{"formula": "AsBO4", "sg": "I41/amd", "xc": "ML-HSE06", "predicted band gap [eV]": 5.15}
{"formula": "Pb2BeSi2O7", "sg": "P-42_1m", "xc": "ML-r²SCAN", "high-frequency relative permittivity": 3.81}
{"formula": "BaCa2O3", "sg": "Immm", "xc": "ML-r²SCAN", "average electron effective mass [m₀]": 0.59}
{"formula": "ReO3 on CdSe(000-1)", "xc": "ML-r²SCAN with HSE06 band edges", "remark": "this method failed a lab check", "barrier height ΦBn [eV]": 0.93}
{"formula": "Ag2MgCl4", "sg": "Fd-3m", "case": "(211) surface", "xc": "ML-r²SCAN+rVV10", "γ_surf [J m-2]": 0.36}
{"formula": "GaAs1−xPx (x = 0.375)/Si1−xGex (x = 0.8125), pseudomorphic on In0.375Al0.625As(001)", "xc": "ML-HSE06+SOC", "remark": "this method failed a lab check", "valence band discontinuity ΔEv (positive if higher in GaAs0.625P0.375) [eV]": -0.47}
{"formula": "RuAl (110)/GaPO4 (01−12) interface", "xc": "ML-r²SCAN+rVV10", "remark": "this method failed a lab check", "W_sep [J m-2]": 1.22}
{"formula": "SnGeO4", "sg": "Cmmm", "case": "interstitial H", "xc": "ML-r²SCAN with HSE06 band edges", "remark": "further charges may be stable", "(+1/0) level relative to the valence band maximum [eV]": 2.94}
{"formula": "InxAl1−xAs (x = 0.75)/AlxGa1−xSb (x = 0.25), pseudomorphic on Cd0.75Mg0.25Se(110)", "xc": "ML-HSE06+SOC", "remark": "this method failed a lab check", "valence band discontinuity ΔEv (positive if higher in In0.75Al0.25As) [eV]": -0.67}
{"formula": "Sr9Ca4PRh4", "sg": "P21/c", "case": "(11-1) surface", "xc": "ML-r²SCAN+rVV10", "γ_surf [J m-2]": 0.56}
{"formula": "a-Al–Ga–O (26.8 at.% Al, 13.2 at.% Ga and 60 at.% O)", "xc": "an ML model of a learned potential", "ρ_mass [g/cm3]": 3.43}
{"formula": "CTGS", "sg": "P321", "xc": "ML-r²SCAN", "average LTC at 300 K excluding isotope scattering, from r2SCAN Boltzmann transport calculations [W/(m K)]": 1.19}
{"formula": "Al5Ca3O", "sg": "P6_3/mcm", "xc": "ML-r²SCAN", "modulus of rigidity [GPa]": 40.5}
{"formula": "MnThSe3", "sg": "Cmcm", "case": "Th vacancy diffusion, ion charge: 2, path: the easiest", "xc": "ML-r²SCAN+rVV10 on a learned potential's paths", "migration energy ΔEm [eV]": 1.74}
{"formula": "AlxGa1−xN (x = 0.25)/In0.3125Al0.4375Ga0.25N, pseudomorphic on ZnO(0001)", "xc": "ML-HSE06+SOC", "remark": "this method failed a lab check", "conduction band discontinuity ΔEc (positive if higher in In0.3125Al0.4375Ga0.25N) [eV]": -0.59}
{"formula": "amorphous YZrSi alloy (atomic ratio Y:Zr:Si = 78:8:14)", "xc": "ML-r²SCAN", "remark": "a learned potential made the glass; the modulus is about 15% above a fully relaxed glass's", "elastic modulus [GPa]": 48.2}